Machine-learning estimates, not calculations

Task: estimate the ML-HSE06 result for a copper atom at an interstitial site beside cadmium in place of one silicon atom in diamond cubic Si.
Answer: binding energy when E_F lies at mid-gap 0.94 eV

Task: estimate the ML-estimated HSE06 result for a nearest-neighbor pair of a V_Si vacancy and P at a Si site in 4H-SiC.
Answer: binding energy (positive if they attract) (between neutral defects) 2.51 eV

Q: What does ML-predicted HSE06 give for the Na interstitial paired with a single Ga vacancy at nearest-neighbour distance in wurtzite GaN in P63mc?
A: The complex binding energy for total charge +1 is 1.01 eV.

Task: estimate the surrogate HSE06 result for the Mn_Hf-Ti_Hf pair in polar orthorhombic HfO2.
Answer: binding energy (positive if they attract) (between neutral defects) 0.13 eV